formula, theory, remark, static dielectric constant
amorphous La70Hf22Si8 oxide, ML-r²SCAN, a learned potential made the glass, 23.1
amorphous 69.5La2O3·30.5TiO2, ML-r²SCAN, a learned potential made the glass, 25.6
amorphous Sb70Se30, ML-r²SCAN, a learned potential made the glass, 41.8
amorphous 88.3ZrO2·11.7Ta2O5, ML-r²SCAN, a learned potential made the glass, 23.3
a-Ge22Se28S50, ML-r²SCAN, a learned potential made the glass, 6.06
amorphous 58Al2O3·25Ga2O3·17B2O3, ML-r²SCAN, a learned potential made the glass, 8.4
amorphous 75.6ZnO·16.3Y2O3·8.1ZrO2, ML-r²SCAN, a learned potential made the glass, 15.9
amorphous La59Si26Ta15 oxynitride with 45% N, ML-r²SCAN, a learned potential made the glass, 22.3
a-In24P7Te69, ML-r²SCAN, a learned potential made the glass, 27.3
amorphous 65.8HfO2·30.9Al2O3·3.4Ta2O5, ML-r²SCAN, a learned potential made the glass, 14.6
amorphous Sn68In24Mg8 oxide, ML-r²SCAN, a learned potential made the glass, 14.8
amorphous 42.9B2O3·30ZnO·27.1GeO2, ML-r²SCAN, a learned potential made the glass, 5.91
amorphous 37.8Al2O3·37HfO2·10.4Ta2O5·14.8ZrO2, ML-r²SCAN, a learned potential made the glass, 14.2
a-Si0.8Zr0.2O1.714N0.19, ML-r²SCAN, a learned potential made the glass, 6.14
a-Ge10Se86S4, ML-r²SCAN, a learned potential made the glass, 7.8
a-Ag25Si17Se58, ML-r²SCAN, a learned potential made the glass, 12.9
a-Al0.74Hf0.19B0.07O0.865N0.487, ML-r²SCAN, a learned potential made the glass, 11.4
non-crystalline Si₃₃.₄B₅.₃Al₂O₂₁.₉N₃₇.₃, ML-r²SCAN, a learned potential made the glass, 6.70
amorphous In65N27H8 at 2.243 g/cm³, ML-r²SCAN, a learned potential made the glass, 20.8
a-Si25Sb27Se48, ML-r²SCAN, a learned potential made the glass, 11.9
amorphous Hf56Sr44 oxide, ML-r²SCAN, a learned potential made the glass, 15.3
amorphous 59.5Al2O3·27.6WO3·12.9In2O3, ML-r²SCAN, a learned potential made the glass, 10.2
amorphous Ta54S46, ML-r²SCAN, a learned potential made the glass, 18.3
a-Si9B31N30H30 (density 2.801 g/cm³), ML-r²SCAN, a learned potential made the glass, 8.7
amorphous 54ZnO·23.4In2O3·22.6La2O3, ML-r²SCAN, a learned potential made the glass, 18.3
a-In15Se58S27, ML-r²SCAN, a learned potential made the glass, 11.5
amorphous 81SiO2·19GeO2, ML-r²SCAN, a learned potential made the glass, 4.09
amorphous 69.3HfO2·30.7La2O3, ML-r²SCAN, a learned potential made the glass, 22.2
amorphous Al47Ge34N19 oxide, ML-r²SCAN, a learned potential made the glass, 8.0
amorphous 55.1B2O3·30.5SiO2·14.4Na2O, ML-r²SCAN, a learned potential made the glass, 4.56
a-Ga81H19 (density 2.246 g/cm³), ML-r²SCAN, a learned potential made the glass, 19.5
amorphous 69HfO2·14.9In2O3·16.1SiO2, ML-r²SCAN, a learned potential made the glass, 15.8